GdAlTe has an ML-estimated θ_D of approximately 220 K.

NaO4GeIn (P21/c) has an ML-estimated highest phonon frequency of approximately 854 cm⁻¹.

SrCrH2O5 has an ML-estimated mean atomic volume of approximately 11.65 Å³/atom.

GdMgSiAs<sub>3</sub> has an ML-estimated θ_D of approximately 270 K.

La<sub>6</sub>MnTe<sub>2</sub> (P-62m) has an ML-estimated coefficient of thermal conductivity of approximately 0.0079 W/(cm K).

Pd<sub>3</sub>Tl<sub>2</sub>Se<sub>2</sub> has an ML-estimated mean atomic volume of approximately 20.8 Å³/atom.

KCo(GeO<sub>3</sub>)<sub>2</sub> (C2/c) has an ML-estimated fundamental band gap of approximately 2.75 eV.

Sm<sub>0.3</sub>La<sub>0.7</sub> has an ML-estimated thermal expansion coefficient of approximately 8.5 10⁻⁶/K.